Estimated by a model fitted to DFT

crystal & space group & case & method & remark & result \\
\hline
wurtzite GaN & - & nearest-neighbour configuration of a single F atom replacing N and Zr on the Ga sublattice & surrogate HSE06 & - & energy released by the reaction F_N(0) + Zr_Ga(+1) → F_N–Zr_Ga(+1) 0.56 eV \\
C & Fd-3m & Ba on the C site paired with O on the C site & surrogate HSE06 & shallow levels aren't counted & (+2/+1) level measured from the valence band maximum 0.65 eV \\
wurtzite AlN & - & Mg_Al-Co_i complex & surrogate HSE06 & - & binding energy (positive if they attract) (between neutral defects) 4.78 eV \\
bulk 2H-WS2 & - & complex of In substituting for W and Ag on the W sublattice at nearest-neighbour separation & ML-HSE06 & shallow levels aren't counted & energy of the 0/-1 transition above the valence band top 0.1 eV \\
α-Al2O3 & - & Sn on the Al sublattice and a single Mn interstitial side by side & ML-predicted HSE06 & - & energy gain upon Sn_Al(-1) + Mn_i(0) → Sn_Al–Mn_i(-1) 0.86 eV \\
4H-SiC & - & Cu_i-Li_i pair & surrogate HSE06 & - & binding energy (positive if they attract) (Cu_i(-1) + Li_i(+1) → Cu_i–Li_i(0)) 1.29 eV \\
monoclinic ZrO2 & P21/c & Ga_O-Cu_i pair & ML-HSE06 & - & binding energy of the neutral pair 2.61 eV \\
β-Si3N4 & - & Mg_Si substitutional defect next to C at a site normally held by Si & ML-predicted HSE06 & shallow levels aren't counted & ε(-2/-4) referenced to the valence band edge 5.07 eV \\